Estimates, from a fitted model

Columns: ML-estimated lattice thermal conductivity [W/(m K)]; ML-estimated atomic volume [Å³ per atom]; ML-estimated incompressibility [GPa]; ML-estimated θ_D [K]; ML-estimated formation enthalpy [eV/atom]
Cu₀.₀₀₉₄Ag₀.₀₀₀₆Bi₂S₃: 1.01, 25.2, 37.0, 193, -0.30
GaH₂C₃O₂: 2.89, 11.76, 17.0, 275, -0.60